Estimates, from a fitted model

Columns: ML-estimated dielectric constant; ML-estimated average atomic volume [Å³]; ML-estimated melting point [K]; ML-estimated bulk modulus [GPa]
BaK2P4O12 6.3 15.18 1126 34.6
Ti0.87Ge0.13O2 47.4 10.80 1784 197
TaEuCa2O6 26.5 13.24 2382 141
Bi3Cu10AlS11 21.4 18.86 1075 58
Zn2Sr3Ba4Si5O19 11.4 14.17 1794 92
ZnCa2TeS6 12.0 23.0 1040 44.0
MoMgCa2O6 19.7 11.52 2109 140
SnTiS4 51 21.1 1117 39.1
BaGe3IrO9 9.1 14.34 1569 89
Bi9Na3B8O27 22.6 13.02 1121 63
W2NaEuO8 12.6 12.79 1518 107
Bi2Nb2BaO9 180 13.96 1533 91
Ba2Tb0.25Nd0.75NbCe0.018O6.036 43.2 15.63 2437 133
YbCO3 9.8 11.46 1594 109
Al3Gd3SiO11 13.5 11.37 2074 175
MgN2O6 4.45 12.01 647 28.0
Hf0.95Zr0.05O2 19.4 11.42 2831 195
Ca2F6Zn 9.7 12.84 1308 76
Zn5.9GaSn0.1O8 8.9 11.72 1908 149
Sr2SmNbO6 30.4 14.44 2571 135
ZnInBO4 9.7 10.75 1785 160
ZnSc6Sr3Sb2S16 20.2 21.9 1446 64
Fe2Dy4O9 15.7 13.33 2161 152
Li0.7Na0.3IO3 7.7 14.20 702 34.0